amorphous Ti34Ge33Hf17La16 oxide by ML-r²SCAN with HSE06's shift (remark: a learned potential made the glass; this method failed a lab check) → estimated Tauc bandgap Eg 4.48 eV
amorphous Ta2O5–Al2O3–La2O3 (57 mol% Ta2O5, 28 mol% Al2O3, 15 mol% La2O3) by ML-r²SCAN with HSE06's shift (remark: a learned potential made the glass; this method failed a lab check) → estimated Tauc bandgap Eg 4.91 eV
melt-quenched amorphous As₈₃Si₁₇ by ML-r²SCAN with HSE06's shift (remark: a learned potential made the glass; this method failed a lab check) → estimated Tauc bandgap Eg 1.14 eV
amorphous P55Zr30Ca9Al6 oxide by ML-r²SCAN with HSE06's shift (remark: a learned potential made the glass; this method failed a lab check) → estimated Tauc bandgap Eg 5.86 eV